Compound  Method  n-SBH [eV]
Co(0001) on TiO2-ended SrTiO3(001) (cubic perovskite structure)  ML-r2SCAN+rVV10 with HSE06 band edges  0.4
Ni(111) on LiGaO2(100) (β-NaFeO2 structure)  ML-r2SCAN+rVV10 with HSE06 band edges  1.8
Cu(001) on SnO2(101) (rutile structure)  ML-r2SCAN+rVV10 with HSE06 band edges  0.0
Au(001) on AlN(11−20) (wurtzite structure)  ML-r2SCAN+rVV10 with HSE06 band edges  3.3
Cu (111) deposited on orthorhombic perovskite-structured SrHfO3 (001)  ML-r2SCAN+rVV10 with HSE06 band edges  2.1
Fe (110) deposited on Ca-terminated orthorhombic perovskite-structured CaSnO3 (010)  ML-r2SCAN+rVV10 with HSE06 band edges  0.3
RuAl (110) deposited on B-type pentoxide-structured Nb2O5 (110)  ML-r2SCAN+rVV10 with HSE06 band edges  0.8
Al (001) deposited on wolframite-structured MgWO4 (010)  ML-r2SCAN+rVV10 with HSE06 band edges  0.4
Cu (001) deposited on fluorite-structured CaF2 (110)  ML-r2SCAN+rVV10 with HSE06 band edges  4.2
Cu(111) on V2O5(001) (shcherbinaite structure)  ML-r2SCAN+rVV10 with HSE06 band edges  0.5
Ca (111) deposited on rock salt-structured CaO (110)  ML-r2SCAN+rVV10 with HSE06 band edges  1.1
Ti (0001) deposited on antifluorite-structured Na2O (110)  ML-r2SCAN+rVV10 with HSE06 band edges  0.0